Predictions of a model fitted to DFT

crystal	symmetry	case	theory	change of net moment [μB]
CaYPt	F-43m, no. 216	neutral V_Ca, Ca-rich conditions	ML-r²SCAN	0.00